Surrogate-model predictions

We ran ML-r²SCAN+rVV10 on TiO2(101) [I41/amd] with a ZrSi(001) [Cmcm] overlayer (remark: this method failed a lab check: work of separation) and found that its W_sep is 2.05 J/m^2.

When the Au(111)–valentinite-structured Sb2O3(100) interface is calculated with ML-r²SCAN+rVV10 (remark: this method failed a lab check: a work of adhesion's change between two substrates), the W_sep is 0.57 J/m^2.